# ML estimates for real and hypothetical materials (not calculations)

Task: estimate the ML-DFT (r2SCAN) result for Tb4PdGa12 (Im-3m).
Answer: resistivity ρ at 300 K 26.6 μΩ cm

Q: What does ML-DFT (r2SCAN) give for CInTa2 (P6_3/mmc)?
A: The resistivity ρ at 300 K is 18.3 μΩ cm.

Task: estimate the ML-DFT (r2SCAN) result for Gd3I3Si (I4_132).
Answer: resistivity ρ at 300 K 109 μΩ cm

Task: estimate the ML-PBEsol + SOC result for InPtSe (P2_13).
Answer: resistivity ρ at 300 K 74 μΩ cm